Estimated by a model fitted to DFT

Calculations on Fm-3m Rh(111) on P-3m1 SrMg2Bi2(10-11) with surrogate r2SCAN+rVV10 (remark: this method failed a lab check: work of separation) yield an ideal work of separation of 1.94 J/m^2. Calculations on a tetragonal Zr₂Ni (101)/hexagonal technetium (101̄1) stack with surrogate r2SCAN+rVV10 yield an ideal work of separation of 4.96 J/m^2. Calculations on a cubic YNi₂ (100)/hexagonal rhenium (101̄1) stack with surrogate r2SCAN+rVV10 yield an ideal work of separation of 4.4 J/m^2. With surrogate r2SCAN+rVV10, we obtain for a cubic thallium chloride (110)/orthorhombic platinum dioxide (010) stack an ideal work of separation of 1.12 J/m^2.